The ML-estimated electron effective mass of Cd1.081Ca0.069In1.7Sn0.15O4 is close to 0.28 free electron masses.